1. Ag2O6TeZr (space group P-31c), for T = 300 K: ML-r2SCAN isotopically pure lattice thermal conductivity 1.29 W/(m K)
2. glassy SrO/Al2O3/B2O3-doped SiO2 (13.6 mol% SrO, 2.6 mol% Al2O3 and 2.1 mol% B2O3): ML-r2SCAN (remark: a learned potential made the glass) static dielectric constant 5.29
3. Ta0.8B0.2Se2.3 on GaN: ML-r²SCAN with hybrid band edges (remark: a learned potential made the glass; this method failed a lab check) electron barrier 0.97 eV
4. glassy La2O3/Ga2O3-doped SiO2 (11.2 mol% La2O3 and 1.1 mol% Ga2O3): ML-r²SCAN+rVV10 (remark: a learned potential made the glass) formation energy -3.12 eV/atom
5. aluminium nitride (space group P63mc), Mg substituting for Al: an ML model of the study of a defect (r²SCAN, against HSE06's band edges) (remark: further charges may be stable) defect's formation energy in mid-gap, under the growth that favours it 0.47 eV
6. SbSiTe4 (space group P-1): ML-r²SCAN+rVV10 mean electron effective mass 0.39 m_e
7. P-6m2 WN(10-10) on top of Fm-3m HoS(100): ML-r²SCAN+rVV10 (remark: this method failed a lab check) work of separation 2.04 J/m²
8. BeCoNb(110) (space group I4mm): ML-PBEsol surface energy 2.40 J/m2